1. LaCoSb2 in P4/nmm, no. 129: ML-r²SCAN (remark: without LO-TO splitting) highest Γ-point phonon frequency 204 cm-1
2. CaSc3Al2Zn2 in P4/mmm: ML-r²SCAN (remark: without LO-TO splitting) highest Γ-point phonon frequency 293 cm-1